Machine-learning estimates, not calculations

Q: What does ML-predicted HSE06 give for the Re_Si-Fe_i pair in hafnon, HfSiO4 (remark: shallow levels aren't counted)?
A: The CBM-referenced depth of ε(+2/+1) is 3.82 eV.

Task: estimate the surrogate HSE06 result for the Lu_W-V_W pair in bulk 2H-WS2.
Answer: binding energy (positive if they attract) (between neutral defects) 1.25 eV

Q: What does ML-HSE06 give for the Al_C-Cu_C pair in 4H-SiC?
A: The energy gain upon Al_C(0) + Cu_C(0) → Al_C–Cu_C(0) is 1.37 eV.

Q: What does surrogate HSE06 give for a Li_i interstitial beside a Li_i interstitial in diamond cubic Si?
A: The complex binding energy, Li_i(+1) + Li_i(+1) → Li_i–Li_i(+2) is -0.39 eV.

Task: estimate the surrogate HSE06 result for the P_Zr-H_i complex in monoclinic ZrO2 (remark: shallow levels aren't counted).
Answer: transition level below conduction band (-2/-4) 0.14 eV

Q: What does surrogate HSE06 give for the Ag_Sn-Re_Sn pair in α-SnO [P4/nmm] (remark: shallow levels aren't counted)?
A: The transition level below conduction band (+1/0) is 0.02 eV.

Task: estimate the ML-predicted HSE06 result for the Y_Zn substitutional defect immediately neighbouring a single N interstitial in zinc-blende ZnS [F-43m].
Answer: binding energy (positive if they attract) (between neutral defects) 2.91 eV

Q: What does ML-estimated HSE06 give for Na on Mg's site next to Nb on Mg's site in rock-salt MgO (remark: shallow levels aren't counted)?
A: The (0/-1) level measured from the valence band maximum is 5.78 eV.